Crystal  Symmetry  Method  Electron effective mass m_e* along the c direction [m₀]
tetragonal Hf(Ge2S6)2  I41/a  ML-DFT-r2SCAN  1.4
orthorhombic GaFeO4  Cmcm  ML-r2SCAN+U  2.4
orthorhombic BaCaMgP2  Cmc21  ML-r2SCAN+rVV10  0.7
CsRbAgSb  Cmcm  ML-r2SCAN+rVV10  0.4